Estimated by a model fitted to DFT

{"formula": "CdTe", "case": "Ca_Cd–V_Cd complex, q = -2, zinc-blende", "xc": "ML-predicted r2SCAN", "migration energy [eV]": 1.28}
{"formula": "rutile TiO2", "case": "N-on-O substitution with a single Fe atom replacing Ti as its nearest neighbour", "xc": "ML-predicted HSE06", "energy lowering upon pairing, Fe_Ti(+1) + N_O(+7) → Fe_Ti–N_O(+8) [eV]": -0.14}
{"formula": "Hf0.5Zr0.5O2 in hafnia's polar orthorhombic form, with Hf and Zr in alternate (001) planes", "case": "Ca on Zr's site next to Zn on Hf's site", "xc": "estimated HSE06", "remark": "shallow levels aren't counted", "charge transition level (-1/-2) below the conduction band minimum [eV]": 4.24}
{"formula": "silicon", "case": "Cr_i-Li_i complex", "xc": "surrogate HSE06", "complex binding energy for total charge +1 [eV]": 0.34}
{"formula": "4H-SiC", "case": "Na_Si–V_Si pair in the -2 charge state", "xc": "ML-estimated r2SCAN", "migration barrier [eV]": 3.81}
{"formula": "β-Ga2O3", "case": "complex of copper substituting for gallium and tellurium substituting for oxygen", "xc": "surrogate HSE06", "remark": "shallow levels aren't counted", "ε(-1/-2) above the valence band maximum [eV]": 3.21}
{"formula": "hexagonal La2O3", "sg": "P-3m1", "case": "Sc_La-Y_La complex", "xc": "surrogate HSE06", "stabilization energy of the pair in Sc_La(+1) + Y_La(0) → Sc_La–Y_La(+1) [eV]": 0.17}
{"formula": "SnO", "sg": "P4/nmm", "case": "mobile interstitial S in the -2 charge state, tetragonal", "xc": "ML-predicted r2SCAN", "hopping barrier for long-range diffusion [eV]": 0.45}
{"formula": "monoclinic ZrO2", "case": "first-neighbour pair formed by one Lu atom in place of a host Zr atom and Ge at a site normally held by Zr", "xc": "ML-predicted HSE06", "binding energy (positive if they attract) (Ge_Zr(+1) + Lu_Zr(0) → Ge_Zr–Lu_Zr(+1)) [eV]": 0.43}
{"formula": "monoclinic HfO2", "case": "interstitial Ag carrying total charge 0", "xc": "estimated r2SCAN", "migration barrier [eV]": 2.07}
{"formula": "Al2O3", "case": "+1 state of diffusing Fe interstitials, corundum", "xc": "ML-predicted r2SCAN", "long-range migration barrier [eV]": 2.51}
{"formula": "bixbyite In2O3", "case": "complex of Mg in place of one In atom and an extra, interstitial Fe atom", "xc": "ML-predicted HSE06", "remark": "shallow levels aren't counted", "transition level above valence band (+1/0) [eV]": 2.44}
{"formula": "zinc-blende GaSb", "case": "nearest-neighbor pair of a Si_Ga substitution and Li on the Ga site", "xc": "estimated HSE06", "reaction energy gain for Li_Ga(-2) + Si_Ga(+1) → Li_Ga–Si_Ga(-1) [eV]": 0.46}
{"formula": "cubic Y2O3", "sg": "Ia-3", "case": "complex of Cl replacing an O atom and interstitial F", "xc": "estimated HSE06", "remark": "shallow levels aren't counted", "location of ε(+3/+2) above the valence band edge [eV]": 0.09}
{"formula": "crystalline InGaZnO4, with Ga and Zn ordered in rows", "case": "nearest-neighbor pair of Y on the Ga site and a Be atom occupying a Zn site", "xc": "ML-estimated HSE06", "binding energy with the Fermi level at the valence band's top [eV]": 0.27}
{"formula": "α-quartz SiO2", "sg": "P3221", "case": "vacancy on the O sublattice directly beside the Si_i defect", "xc": "estimated HSE06", "energy lowering upon pairing, v_O(0) + Si_i(+1) → v_O–Si_i(+1) [eV]": 2.56}
{"formula": "zircon, ZrSiO4", "case": "nearest-neighbor pair of a H interstitial and a Re_Si substitution", "xc": "surrogate HSE06", "remark": "shallow levels aren't counted", "+2/0 thermodynamic level below the CBM [eV]": 2.69}
{"formula": "zinc-blende InP", "sg": "F-43m", "case": "substitutional Y on the In site next to the Ta_In substitutional defect", "xc": "ML-HSE06", "binding energy (positive if they attract) (Ta_In(+2) + Y_In(0) → Ta_In–Y_In(+2)) [eV]": 0.04}
{"formula": "wurtzite GaN", "case": "Co_i-N_i complex", "xc": "estimated HSE06", "binding energy for E_F pinned at mid-gap [eV]": 0.73}
{"formula": "wurtzite AlN", "case": "Cd on the Al site next to Li substituting for Al", "xc": "ML-HSE06", "remark": "shallow levels aren't counted", "-1/-2 ionization level above the VBM [eV]": 1.65}
{"formula": "zinc-blende GaAs", "case": "Lu substituting for Ga next to a vacancy on the Ga site", "xc": "estimated HSE06", "remark": "shallow levels aren't counted", "position of the -2/-3 level above the VBM [eV]": 0.73}
{"formula": "c-BN", "case": "Cu in place of one B atom next to substitutional Mg on the B sublattice", "xc": "ML-HSE06", "binding energy of the -1 complex [eV]": 0.65}
{"formula": "BAs", "case": "interstitial Ru atoms [0], zinc-blende", "xc": "surrogate r2SCAN", "hopping barrier for long-range diffusion [eV]": 1.82}
{"formula": "quartz-type GeO2", "case": "Be_Ge substitution next to a V_O vacancy", "xc": "surrogate HSE06", "remark": "shallow levels aren't counted", "thermodynamic charge transition level (0/-1) from the valence band [eV]": 4.23}
{"formula": "WSe2", "sg": "P63/mmc", "case": "Be interstitial with charge +2, bulk 2H", "xc": "estimated r2SCAN", "migration barrier [eV]": 0.74}
{"formula": "diamond-cubic Ge", "sg": "Fd-3m", "case": "nearest-neighbor pair of an O interstitial and Au replacing a Ge atom", "xc": "ML-predicted HSE06", "remark": "shallow levels aren't counted", "position of the 0/-1 level above the VBM [eV]": 0.23}